Q: What does ML-DFT-r2SCAN give for Ca2Mg6AlAgGe (space group P21, no. 4)?
A: The compression modulus is 44.0 GPa.